ML-r2SCAN+D3 predicts that amorphous Si13Ge20Se67 (remark: a learned potential made the glass) has an energy of formation of -0.25 eV/atom. ML-GGA-PBEsol predicts that Y4RhIn12 in Im-3m has a shear modulus G of 39.3 GPa.